Machine-learning estimates for possibly hypothetical materials (not calculations):

ML-r²SCAN gives SnCdSr (space group P-62m, No. 189) a volume per atom of 29.1 Å³/atom.